Surrogate-model predictions

4H-SiC (P63mc), B on Si's site next to Sb on C's site | ML-HSE06 hybrid DFT (remark: shallow levels aren't counted) | (2+/1+) CTL below the CBM: 3.01 eV
ZrO2 (P42/nmc), Re migration by the interstitial mechanism, tetragonal, charge +2 | ML-estimated HSE06 hybrid DFT | migration barrier: 2.42 eV
bixbyite In₂O₃ (Ia3̄), lithium on the indium site complexed with a chromium interstitial | estimated HSE06 hybrid DFT | complex binding energy ((Li(In)-Crᵢ)× from Li(In)′′ + Crᵢ••, positive means attraction): 2.95 eV
BeO (P63mc), Fe migration by the vacancy mechanism, wurtzite, on Be's site, paired with a vacancy of Be, charge -1 | estimated HSE06 hybrid DFT | migration barrier: 2.15 eV
Y2O3 (Ia-3), Te migration by the vacancy mechanism, bixbyite, on O's site, paired with a vacancy of O, charge 0 | ML-estimated r2SCAN meta-GGA | migration barrier: 3.13 eV
alpha-quartz GeO₂, carbon on the oxygen site complexed with sodium on the germanium site | ML-estimated HSE06 hybrid DFT (remark: shallow levels aren't counted) | (2−/3−) CTL below the CBM: 0.17 eV
ZnS (F-43m), Nb migration by the vacancy mechanism, zinc-blende, on Zn's site, paired with a vacancy of Zn, charge +1 | surrogate r2SCAN meta-GGA | migration barrier: 1.71 eV
InGaZnO₄ (P2/m), beryllium interstitial complexed with the oxygen self-interstitial, ordered alloy | ML-predicted HSE06 hybrid DFT | complex binding energy (Fermi level at the valence band maximum, positive means attraction): -0.49 eV
cubic Sc2O3 (Ia-3), Ge on Sc's site next to Sn on Sc's site | ML-HSE06 hybrid DFT | complex binding energy ((Ge(Sc)-Sn(Sc))′′′′ from Ge(Sc)′′′ + Sn(Sc)′, positive means attraction): -0.25 eV
CuAu-type InGaAs₂, fluorine on the arsenic site complexed with strontium on the indium site, ordered alloy | estimated HSE06 hybrid DFT | complex binding energy (neutral pair from neutral constituents, positive means attraction): 1.96 eV
diamond cubic Si, substitutional platinum complexed with a chlorine interstitial | estimated HSE06 hybrid DFT (remark: shallow levels aren't counted) | (1+/0) CTL below the CBM: 0.56 eV
monoclinic HfO2 (P21/c), Sn on Hf's site next to interstitial Ni | ML-estimated HSE06 hybrid DFT (remark: shallow levels aren't counted) | (0/2−) CTL above the VBM: 4.43 eV
Cu₂O (Pn3̄m), fluorine interstitial complexed with a manganese interstitial | ML-HSE06 hybrid DFT (remark: shallow levels aren't counted) | (1+/0) CTL above the VBM: 1.35 eV
anatase TiO₂, beryllium on the titanium site complexed with a chlorine interstitial | ML-predicted HSE06 hybrid DFT (remark: shallow levels aren't counted) | (2−/3−) CTL above the VBM: 3.58 eV
fluorite-type NiSi₂, diffusion of silicon-site tungsten via silicon vacancies | ML-r2SCAN meta-GGA | migration barrier: 1.87 eV
α-Al2O3 (R-3c), Ti on Al's site next to interstitial Ni | surrogate HSE06 hybrid DFT | complex binding energy ((Ti(Al)-Niᵢ)′′ from Ti(Al)′ + Niᵢ′, positive means attraction): 0.66 eV